Surrogate-model predictions

compound	method	remark	result
Be(0001)/Zr5Al3C(10-11)	ML-predicted r2SCAN+rVV10	-	work of separation (WoS) 3.11 J/m2
Fm-3m LaMg3(100) on Fd-3m ZrMo2(100)	ML-predicted r2SCAN+rVV10	-	work of separation (WoS) 2.86 J/m2
Pt3Si(11-1)/tetragonal HfO2(101)	ML-predicted r2SCAN+rVV10	this method failed a lab check: work of separation	work of separation (WoS) 1.15 J/m2
Pmn21 Ag3AsS4(010) on R-3m RbLaO2(0001)	ML-predicted r2SCAN+rVV10	-	work of separation (WoS) 0.37 J/m2
YB4(110)/LaOCl(001)	ML-predicted r2SCAN+rVV10	this method failed a lab check: work of separation	work of separation (WoS) 0.87 J/m2
AlB2-type YSi2(11-20)/Li2S(110)	ML-predicted r2SCAN+rVV10	this method failed a lab check: work of separation	work of separation (WoS) 0.51 J/m2
Pnma Pt2Ge3(201) on Pm-3n W(110)	ML-predicted r2SCAN+rVV10	-	work of separation (WoS) 4.15 J/m2
CoGa(110)/Ti3AlC2(0001)	ML-predicted r2SCAN+rVV10	-	work of separation (WoS) 4.46 J/m2
Ta2Si(112)/RuAl(100)	ML-predicted r2SCAN+rVV10	-	work of separation (WoS) 6.21 J/m2
Pm-3n Nb3Au(111) on P63mc ZnS(0001)B	ML-predicted r2SCAN+rVV10	this method failed a lab check: work of separation	work of separation (WoS) 2.53 J/m2
hexagonal CdSe(11-20)/BaO2H2(001)	ML-predicted r2SCAN+rVV10	-	work of separation (WoS) 0.66 J/m2
Nb2C(01−12)–Ca(001) interface	ML-predicted r2SCAN+rVV10	this method has passed no lab check, and failed one on pairs that react	interfacial cleavage energy 1.94 J/m2
Mo3B2(201)/TaSb2(20-1)	ML-predicted r2SCAN+rVV10	-	work of separation (WoS) 2.23 J/m2
LaCu2(10-11)/Cu15Si4(110)	ML-predicted r2SCAN+rVV10	-	work of separation (WoS) 2.68 J/m2
ScSi(010)/LaMg(110)	ML-predicted r2SCAN+rVV10	-	work of separation (WoS) 1.64 J/m2
NdMg2(110)/NdSe(100)	ML-predicted r2SCAN+rVV10	-	work of separation (WoS) 1.24 J/m2
tetragonal ZrO2(001)/Lu2WO6(101)	ML-predicted r2SCAN+rVV10	-	work of separation (WoS) 3.03 J/m2
PdSi(111)–Sr(111) interface	ML-predicted r2SCAN+rVV10	this method has passed no lab check, and failed one on pairs that react	interfacial cleavage energy 2.08 J/m2
Mo5Si3(100)/tetragonal HfO2(001)	ML-predicted r2SCAN+rVV10	this method failed a lab check: work of separation	work of separation (WoS) 1.58 J/m2
Fm-3m Pb(100) on Pm-3m Ti3InN(100)	ML-predicted r2SCAN+rVV10	-	work of separation (WoS) 1.83 J/m2
VH2(111)/RbI(100)	ML-predicted r2SCAN+rVV10	this method failed a lab check: work of separation	work of separation (WoS) 0.24 J/m2
Pm-3m ZrRh3(110) on P-3m1 Sc2C(0001)	ML-predicted r2SCAN+rVV10	-	work of separation (WoS) 3.93 J/m2
Pbca ZnAs(100) on F-43m CuCl(100)	ML-predicted r2SCAN+rVV10	-	work of separation (WoS) 1.27 J/m2
BaSi2O5(100)/AlSb(111)B	ML-predicted r2SCAN+rVV10	-	work of separation (WoS) 0.88 J/m2